ML-r2SCAN+rVV10 predicts that the Pb (111)/1L-Bi2Te3 junction has a rigid work of separation of 0.43 J m⁻². ML-r²SCAN gives a solid solution of ruthenium in palladium at a temperature of 900 K a GB segregation free energy of -0.16 eV.